# Machine-learning estimates for materials that may not exist (not simulated directly)

We ran ML-r²SCAN+rVV10 on a-Ta-Nb-Ba-O (cation ratio Ta:Nb:Ba = 84:10:6) (remark: a learned potential made the glass) and found that its Young's modulus is 85 GPa.
We ran an ML model of a learned potential on a-Te-Ge-Se (18 at.% Ge and 12 at.% Se, balance Te) and found that its density is 5.2 g/cm³.
We ran ML-r²SCAN+U on ErNi2ScO5 (space group No. 26) and found that its electron effective mass is 3 electron masses.
We ran ML-r²SCAN+rVV10 on the ordered Ca0.2Ba0.8Se(110) surface (space group No. 139) and found that its ionization energy is 4.5 eV.
We ran ML-r²SCAN with HSE06 band edges on the point defect Mg_Sc in Sc2S3 (space group No. 12) (remark: further charges may be stable) and found that its transition level above valence band (0/-1) is 0.1 eV.
We ran ML-r²SCAN+rVV10 on Sr2SnO3 (space group No. 15) and found that its electron effective mass is 0.7 electron masses.
When a dilute Zn solute in Ir (space group Fm-3m) is calculated with ML-DFT (r2SCAN), the heat of solution from its element is -0.2 eV.
When Sr0.5Ca0.5Hf0.25Sn0.75O3/La0.5Bi0.5Al0.25Lu0.75O3 on KTa0.75Sb0.25O3(001) is calculated with an ML model of a dielectric-dependent hybrid with spin–orbit coupling (remark: this method failed a lab check), the hole barrier from the first layer into the second is -1.7 eV.
We ran ML-r²SCAN with HSE06's shift on a-SiAlON (25 at.% Si, 16 at.% Al, 29.5 at.% O and 29.5 at.% N) (remark: a learned potential made the glass; this method failed a lab check) and found that its estimated Tauc gap is 5.1 eV.
When Nb2Cu3Al (space group No. 194) is calculated with ML-DFT (r2SCAN), the shear modulus is 87 GPa.
When the (011) surface of FeNbO4 (space group P21/c) is calculated with ML-r²SCAN+U, the surface energy is 0.8 J/m².
We ran ML-DFT (r2SCAN) on the interface between VRh and Ge (110) and found that its interface energy is 0.2 J/m².